Machine-learning estimates, not calculations

theta-Al2O3, complex of Ti on the Al sublattice and P at a site normally held by Al at nearest-neighbour separation / surrogate HSE06 / binding energy of the -3 complex: 0.08 eV
germanium, Re on Ge's site next to Si on Ge's site / ML-HSE06 / complex binding energy, Re_Ge(+1) + Si_Ge(0) → Re_Ge–Si_Ge(+1): -0.03 eV
HfO2 in P21/c, W migration by the interstitial mechanism, monoclinic, charge +6 / ML-estimated r2SCAN / activation energy for migration: 2.44 eV
wurtzite AlN in P63mc, nearest-neighbor pair of a N_i interstitial and manganese substituting for aluminum / ML-predicted HSE06 (remark: shallow levels aren't counted) / charge transition level (+1/0) below the conduction band minimum: 3.97 eV
diamond, 0 state of interstitial Cr atoms / ML-estimated r2SCAN / migration enthalpy: 3.03 eV
beta-Ga2O3, nearest-neighbour configuration of the Li_i defect and the Nb_Ga substitutional defect / estimated HSE06 / binding energy (attraction positive) for Nb_Ga(+2) + Li_i(+1) → Nb_Ga–Li_i(+3): -0.66 eV
cubic GaAs, Ca on Ga's site next to interstitial As / surrogate HSE06 / binding energy (positive if they attract) (Fermi level at the valence band's top): 1 eV
alpha-quartz SiO2, one O atom in an interstitial position with the Mg-on-Si substitution as its nearest neighbour / surrogate HSE06 / binding energy with pair and constituents neutral: 2.5 eV
ZrO2 in P42/nmc, Be migration by the interstitial mechanism, tetragonal, charge +2 / surrogate r2SCAN / hopping barrier for long-range diffusion: 1.13 eV
4H-SiC, first-neighbour pair formed by Au occupying one Si site and a single O interstitial / ML-predicted HSE06 (remark: shallow levels aren't counted) / energy of the +1/0 transition below the conduction band bottom: 2.73 eV
hexagonal La2O3, 1NN complex of Sr substituting for La with one K atom in an interstitial position / ML-estimated HSE06 / binding energy of the -2 complex: 0.14 eV
B4 ZnO, N on O's site next to interstitial K / surrogate HSE06 (remark: shallow levels aren't counted) / position of the +1/0 level above the VBM: 0.85 eV
c-In2O3, Cd_In-O_i pair / surrogate HSE06 / stabilization energy of the pair in Cd_In(-1) + O_i(0) → Cd_In–O_i(-1): 0.15 eV
quartz-type GeO2, interstitial Mo with charge +3 / ML-estimated HSE06 / long-range migration barrier: 1.05 eV
wurtzite GaN, Y on the Ga sublattice in the first coordination shell of a single Ga vacancy / estimated HSE06 / complex binding energy for total charge 0: 0.57 eV
TiC in Fm-3m, Ta migration by the vacancy mechanism, rock-salt, on C's site, paired with a vacancy of C / ML-estimated r2SCAN / migration barrier: 4.91 eV
wurtzite BeO in P63mc, Be atom at an interstitial site beside Ge at a Be site / surrogate HSE06 (remark: shallow levels aren't counted) / +2/0 thermodynamic level (from VBM): 5.76 eV
CaF2, Cu in interstitial configuration carrying total charge 0, fluorite-type / estimated r2SCAN / migration energy: 1.18 eV
zinc-blende SiGe in F-43m, extra Cu atom between lattice sites directly beside the O interstitial, an ordered alloy / surrogate HSE06 (remark: shallow levels aren't counted) / +1/-1 charge-state transition energy above the VBM: 1 eV
cuprite (Cu2O), Li at an interstitial site as a nearest neighbour of the As-on-O substitution / ML-HSE06 / binding energy, neutral complex from neutral partners: 1.95 eV
rock-salt MgO, interstitial Co atom, q = +3 / ML-estimated HSE06 / long-range migration barrier: 0.95 eV
β-Si3N4, first-neighbour pair formed by La occupying one Si site and Ag occupying one Si site / ML-predicted HSE06 (remark: shallow levels aren't counted) / -2/-3 charge-state transition energy above the VBM: 2.86 eV
bulk 2H-WSe2, nearest-neighbour configuration of an extra Mn atom between lattice sites and the Hf_W substitutional defect / estimated HSE06 / binding energy (positive if they attract) (Fermi level at the valence band's top): 1.71 eV
BN in P63/mmc, Ru migration by the interstitial mechanism, hexagonal, charge +3 / surrogate r2SCAN / energy barrier for diffusion (excluding formation): 0.85 eV
zinc-blende ZnSe, vacancy-mediated Be_Zn (V_Zn partner) in charge state -2 / ML-estimated r2SCAN / long-range migration barrier: 1.5 eV
tetragonal SnO, Na interstitial in the first coordination shell of a single Mn atom replacing Sn / ML-predicted HSE06 / fixed-charge binding energy (q = 0): 0.47 eV
Hf0.5Zr0.5O2 in hafnia's polar orthorhombic form, with Hf and Zr in alternate (001) planes, 1NN complex of a single Lu atom replacing Zr with Si at a site normally held by Hf / ML-HSE06 / binding energy of the +1 complex: 0.5 eV
zinc-blende InP, La_In-Mg_In complex / ML-predicted HSE06 / binding energy for all-neutral constituents: 0.03 eV
zinc-blende ZnTe, N_Te-Mn_i pair / estimated HSE06 (remark: shallow levels aren't counted) / transition level above valence band (0/-1): 2.07 eV
silicon, interstitial O directly beside the Cl interstitial / estimated HSE06 / binding energy (positive if they attract) (Fermi level at the valence band's top): 0.72 eV
2H-MoS2 in P63/mmc, Li_Mo-Zr_Mo complex / ML-estimated HSE06 (remark: shallow levels aren't counted) / (-1/-2) level measured from the valence band maximum: 0.38 eV
GaP in F-43m, N interstitial, q = +1, zinc-blende / ML-HSE06 / rate-limiting migration barrier: 1.59 eV